As2O5 [P212121] by ML-r2SCAN -> high-frequency dielectric constant ε∞ 3.36